Predictions of a model fitted to DFT for real and hypothetical materials (not calculations).

With ML-r²SCAN, we obtain for BaCaGe (#62) (absolute temperature 300 K) a k$_L$ (no isotope scattering) of 1.5 W/(m·K).
Calculations on TbMoO4Cl (C2/m) with ML-r²SCAN yield an isotopically pure average lattice thermal conductivity at room temperature (r2SCAN, BTE) of 2.0 W/(m·K).
Calculations on Be$_{12}$Cd$_2$Te$_3$Se$_{13}$ (#62) (temperature: 300) with ML-r2SCAN+rVV10 yield an isotopically pure average lattice thermal conductivity at room temperature (r2SCAN, BTE) of 7 W/(m·K).
With ML-r²SCAN, we obtain for CuScS$_2$ (#156) (absolute temperature 300 K) a k$_L$ (no isotope scattering) of 5 W/(m·K).
Calculations on perovskite LaZrO$_2$N (absolute temperature 300 K) with ML-r²SCAN yield a k$_L$ (no isotope scattering) of 3 W/(m·K).
Calculations on AuHg2AlS4 (P-1) with ML-r²SCAN yield an isotopically pure average lattice thermal conductivity at room temperature (r2SCAN, BTE) of 0.8 W/(m·K).
With ML-r²SCAN, we obtain for Ba$_4$Mg(CN$_2$)$_4$F$_2$ (#14) (absolute temperature 300 K) a k$_L$ (no isotope scattering) of 1.3 W/(m·K).
Calculations on La$_4$O$_5$S (#12) (absolute temperature 300 K) with ML-r²SCAN yield a k$_L$ (no isotope scattering) of 4 W/(m·K).
With ML-r²SCAN, we obtain for BaCaTiO$_4$ (#107) (absolute temperature 300 K) a k$_L$ (no isotope scattering) of 3.1 W/(m·K).
Calculations on Na$_2$ZnO$_2$ (#14) (absolute temperature 300 K) with ML-r²SCAN yield a k$_L$ (no isotope scattering) of 2.8 W/(m·K).
Calculations on Cd$_4$BeS$_5$ (#82) (absolute temperature 300 K) with ML-r²SCAN yield a k$_L$ (no isotope scattering) of 6 W/(m·K).
With ML-r²SCAN, we obtain for CsCaAsO$_4$ (#11) an isotopically pure average lattice thermal conductivity at room temperature (r2SCAN, BTE) of 1.1 W/(m·K).
With ML-r²SCAN, we obtain for Th$_3$BeP$_2$H$_3$N$_7$ (#2) (absolute temperature 300 K) a k$_L$ (no isotope scattering) of 5 W/(m·K).
With ML-r2SCAN+rVV10, we obtain for CdIn$_4$P$_4$Se (#160) (temperature: 300) an isotopically pure average lattice thermal conductivity at room temperature (r2SCAN, BTE) of 14 W/(m·K).
With ML-r²SCAN, we obtain for LaNdO$_2$Te (#107) (temperature: 300) an isotopically pure average lattice thermal conductivity at room temperature (r2SCAN, BTE) of 6 W/(m·K).
Calculations on CCsFO3Zn (P-62m) (evaluated at temperature T = 300 K) with ML-r²SCAN yield a k$_L$ (no isotope scattering) of 1.4 W/(m·K).